Estimated by a model fitted to DFT

Formula  Symmetry  System  Method  Remark  Result
bulk 2H-WS2  -  substitutional Nb on the W sublattice beside Nb on the W site  ML-estimated HSE06  -  binding energy (positive if they attract) (Fermi level at mid-gap) -0.63 eV
ZnTe  -  complex formed by Mn incorporated on the Zn sublattice and interstitial vanadium  ML-estimated DFT-HSE06  shallow levels aren't counted  (+2/+1) charge transition level above the VBM 0.4 eV
zircon-type HfSiO4  -  nearest-neighbor pair of a La atom occupying a Hf site and B on the Hf site  surrogate HSE06  -  pair binding energy for a Fermi level at the conduction band's bottom -0.49 eV
CaF2  Fm-3m  interstitial tellurium diffusion, fluorite-type, charge 0  ML-estimated r2SCAN  -  migration enthalpy 0.74 eV
WSe2  -  Pd interstitial with charge 0, bulk 2H  ML-r2SCAN  -  diffusion barrier 1.05 eV
monoclinic ZrO2  -  extra, interstitial Ni atom beside W in place of one Zr atom  ML-estimated HSE06  -  energy gain upon W_Zr(+1) + Ni_i(0) → W_Zr–Ni_i(+1) 0.49 eV
polar orthorhombic HfO2  -  Be_i-H_i pair  ML-HSE06  -  binding energy (attraction positive) for Be_i(+2) + H_i(-1) → Be_i–H_i(+1) 0.92 eV
diamond cubic Si  Fd-3m  complex of the O interstitial and one Ti atom in place of a host Si atom at nearest-neighbour separation  ML-estimated HSE06  -  binding energy evaluated at the valence band's top 0.36 eV
monoclinic Ga2O3  -  Sn on Ga's site next to interstitial Li  ML-HSE06  shallow levels aren't counted  E(+2/0) − E_VBM 4.13 eV
alpha-Al2O3  R-3c  nearest-neighbour configuration of a single O interstitial and B at a site normally held by Al  ML-HSE06  -  binding energy of the neutral pair 0.95 eV
wurtzite AlN  -  Cl on N's site next to Si on N's site  estimated HSE06  -  binding energy (positive if they attract) (Cl_N(+2) + Si_N(+3) → Cl_N–Si_N(+5)) -1.81 eV
4H-SiC  -  As at a site normally held by Si immediately neighbouring substitutional Au on the C site  ML-predicted HSE06  -  energy lowering upon pairing, As_Si(+1) + Au_C(-3) → As_Si–Au_C(-2) 2.11 eV
periclase (MgO)  -  Ag_Mg-Te_O complex  ML-estimated HSE06  -  binding energy of the neutral pair 0.92 eV
rutile GeO2  P42/mnm  K_Ge substitutional defect adjacent to the Ga_Ge substitutional defect  ML-HSE06  shallow levels aren't counted  CBM-referenced depth of ε(-2/-3) 1.73 eV
C  Fd-3m  B on C's site next to interstitial vanadium (V, which isn't a vacancy)  surrogate hybrid DFT (HSE06)  -  binding energy (neutral defects, isolated defects minus complex) 5.25 eV
hexagonal GaN  -  Hf_Ga-F_i complex  surrogate HSE06  -  binding energy (positive if they attract) (Hf_Ga(+1) + F_i(-1) → Hf_Ga–F_i(0)) 1.03 eV
BN  P63/mmc  migration of interstitial Ru, hexagonal, charge +1  ML-r2SCAN  -  long-range migration barrier 0.48 eV
In0.5Ga0.5As, with In and Ga in alternate (001) planes (the real alloy is mostly random)  -  Ni interstitial in charge state +2  estimated r2SCAN  -  hopping barrier for long-range diffusion 0.54 eV
ZrSiO4  I41/amd  nearest-neighbor pair of a Zn atom occupying a Zr site and Sb at a Zr site  ML-predicted HSE06  shallow levels aren't counted  thermodynamic 0/-1 level above the valence band 0.94 eV
InGaZnO4  P2/m  substitutional Se on the O site paired with Hf substituting for In at nearest-neighbour distance, an ordered alloy  estimated HSE06  shallow levels aren't counted  E(+3/+1) − E_VBM 0.61 eV
ZB InP  -  1NN complex of O occupying one P site with one Li atom in place of a host In atom  ML-HSE06  shallow levels aren't counted  0/-1 level relative to the VBM 0.13 eV
ZnO  -  Ti_Zn–V_Zn pair with charge -1, wurtzite  ML-predicted r2SCAN  -  hopping barrier for long-range diffusion 1.29 eV
Sc2O3  Ia-3  interstitially diffusing Cd [0], bixbyite  ML-estimated HSE06  -  migration barrier 0.82 eV
zinc-blende BAs  -  complex of boron in place of one arsenic atom and a Na_i interstitial  ML-predicted HSE06  shallow levels aren't counted  transition level above valence band (0/-1) 0.38 eV